Machine-learning estimates, not calculations

surrogate r²SCAN+rVV10 predicts that orthorhombic IrSi(011)/tetragonal Bi₂O₂Se(112) (remark: this method failed a lab check: work of separation) has a work of separation per unit area of 2.04 J/m².
surrogate r²SCAN+rVV10 predicts that hexagonal Ti₂GaC(0001)/cubic Ti₂C(111) has a work of separation per unit area of 5.4 J/m².
surrogate r²SCAN+rVV10 predicts that orthorhombic HfSi(001)/tetragonal SrGa₄(101) has a work of separation per unit area of 1.99 J/m².
surrogate r²SCAN+rVV10 predicts that tetragonal PrSF(001)/orthorhombic BiInO₃(110) has a work of separation per unit area of 0.85 J/m².